Machine-learning estimates, not calculations

We ran surrogate r2SCAN+rVV10 on Imm2 Cu2GeTe3(010) on Fm-3m PbSe(110) (remark: this method failed a lab check: work of separation) and found that its work of interfacial separation is 0.73 J/m². We ran surrogate r2SCAN+rVV10 on I4/mcm Mo5Si3(100) on P4/mmm K2PtCl4(001) (remark: this method failed a lab check: work of separation) and found that its work of interfacial separation is 1.62 J/m².